Estimates, from a fitted model

For each compound: ML-estimated Debye temperature [K]; ML-estimated Young's modulus [GPa]; ML-estimated highest phonon frequency [wavenumbers]
AlCu₄Ir: 330, 183, 358
C₆H₄O₇Ba: 300, 29.2, 3077
Mg₀.₇₁Pt₁.₂₉: 270, 173, 275
ZrS₄: 260, 46.9, 523
VInSb₂ (P6₃/mmc): 220, 85, 237
LuPd₂Al: 240, 109, 244
Li₀.₃TaTe₀.₀₅S₁.₉₅: 250, 94, 450
Pr₂Si₅Ru₃: 390, 200, 430
YMn₆In₆: 290, 116, 236
TiB₁₂: 1100, 460, 1068
NbCoSb: 340, 181, 252
DyGe₄As₁₂: 270, 77, 293
TaLu₇: 180, 77, 136
HoB₂Pd₂C: 340, 175, 1196
NiOPSm: 320, 140, 496
ScAl₃Rh: 430, 184, 398